Machine-learning estimates for known or invented materials (not simulated directly):

1. Ag<sub>6</sub>Al (Cmcm): ML-r²SCAN absorptive part of the interband relative permittivity at 1 eV 34.3